Estimates from a network trained on simulations for known or invented materials.

We ran ML-r²SCAN+rVV10 on cubic Li2S (110) on a trigonal HfS2 (0001) substrate (remark: this method failed a lab check) and found that its work of separation is 0.25 J/m^2.
When a-Si0.53Al0.28Ta0.13La0.06O1.895 is calculated with an ML model of a learned potential, the dens. is 3.26 g/cm^3.